- orthorhombic MgCaS2 (Pna21, no. 33), Ca_S defect: ML-DD-RSH-CAM (remark: further charges may be stable) (−1/0) defect level above the top of the valence band 4.9 eV
- rhombohedral TbOF, Zr_Tb defect: ML-DFT-HSE06 (remark: further charges may be stable; 4f levels left out) (−1/0) defect level above the top of the valence band 5.9 eV
- Ba3ScU2O9 (Cm), Nb on U's site: ML-r2SCAN with HSE06 band edges (remark: further charges may be stable) (−1/0) defect level above the top of the valence band 1.8 eV
- hexagonal AlN (P63mc, no. 186), Co_Al defect: ML-r2SCAN with HSE06 band edges (remark: further charges may be stable) (−1/0) defect level above the top of the valence band 2.5 eV
- tetragonal Hf2RuPdSn2 (I-42d, no. 122), Nb_Sn defect: ML-DFT-HSE06 (remark: further charges may be stable) (−1/0) defect level above the top of the valence band 0.7 eV
- orthorhombic ordered Cd0.2Zn0.8Te0.8S0.2 (Imm2, no. 44), N_S defect: ML-DFT-HSE06 (remark: further charges may be stable) (−1/0) defect level above the top of the valence band 0.0 eV
- HgSi2 (Pna21), Si vacancy: ML-r2SCAN with HSE06 band edges (remark: further charges may be stable) (−1/0) defect level above the top of the valence band 0.6 eV
- C10H9ClO3 (P-1), carbon-site thulium: ML-DFT-HSE06 (remark: further charges may be stable; 4f levels left out) (−1/0) defect level above the top of the valence band 3.0 eV
- K3AuGe4 (Pmmn), Nd on K's site: ML-DFT-HSE06 (remark: further charges may be stable; 4f levels left out) (−1/0) defect level above the top of the valence band 1.3 eV
- trigonal Mg2In2Se5 (P-3m1, no. 164), Mg_In defect: ML-r2SCAN+rVV10 with HSE06 band edges (remark: further charges may be stable) (−1/0) defect level above the top of the valence band 0.4 eV
- Ge(SO3)2 (P21/c), Cl on O's site: ML-r2SCAN with HSE06 band edges (remark: further charges may be stable) (−1/0) defect level above the top of the valence band 4.1 eV
- Ca3(BO3)2 (R-3c), Li on B's site: ML-DFT-HSE06 (remark: further charges may be stable) (−1/0) defect level above the top of the valence band 1.7 eV
- tetragonal Zn2Be7S8 (P-4m2, no. 115), V_Zn defect: ML-DFT-HSE06 (remark: further charges may be stable) (−1/0) defect level above the top of the valence band 0.6 eV
- BiI3 (R-3), Pb on Bi's site: ML-DFT-HSE06 (remark: further charges may be stable) (−1/0) defect level above the top of the valence band 0.6 eV
- cubic ordered Ga0.75Al0.25N (P-43m, no. 215), Sc_Ga defect: ML-DFT-HSE06 (remark: further charges may be stable) (−1/0) defect level above the top of the valence band 4.3 eV
- cubic GaAs (F-43m, no. 216), Co_Ga defect: ML-DD-RSH-CAM (remark: further charges may be stable) (−1/0) defect level above the top of the valence band 0.1 eV
- leucite-type TlAlSi2O6, Pb_Tl defect: ML-r2SCAN with HSE06 band edges (remark: further charges may be stable) (−1/0) defect level above the top of the valence band 4.5 eV
- trigonal BaSr2MgSi2O8 (P-3m1, no. 164), C_O defect: ML-DFT-HSE06 (remark: further charges may be stable) (−1/0) defect level above the top of the valence band 3.6 eV
- Al2SbAs (P-4m2), Ge on Sb's site: ML-r2SCAN+rVV10 with HSE06 band edges (remark: further charges may be stable) (−1/0) defect level above the top of the valence band 0.1 eV
- Na2AgBi (Cmcm), Ni on Bi's site: ML-r2SCAN with HSE06 band edges (remark: further charges may be stable) (−1/0) defect level above the top of the valence band 0.5 eV
- chalcopyrite CdSiSb2, Fe_Cd defect: ML-DFT-HSE06 (remark: further charges may be stable) (−1/0) defect level above the top of the valence band 0.7 eV
- cubic ZnBe3Se4 (P-43m, no. 215), Cr_Zn defect: ML-r2SCAN with HSE06 band edges (remark: further charges may be stable) (−1/0) defect level above the top of the valence band 2.4 eV
- Ca2HgSiS4 (Pmn21), Ca vacancy: ML-r2SCAN with HSE06 band edges (remark: further charges may be stable) (−1/0) defect level above the top of the valence band 0.6 eV
- monoclinic Tb3ONSe2 (C2/m, no. 12), Mg_Tb defect: ML-r2SCAN with HSE06 band edges (remark: further charges may be stable; 4f levels left out) (−1/0) defect level above the top of the valence band 0.5 eV